{"compound": "Na6Zn4Fe4Sn9Ir5", "space_group": "R3", "method": "ML-r2SCAN meta-GGA", "modulus of rigidity [GPa]": 25.8}